## Tl2PtCl6(110)/Ge(110) heterointerface, lattice match 2
ML-r2SCAN+rVV10 with HSE06 band edges results
valence offset (film less substrate): -1.9 eV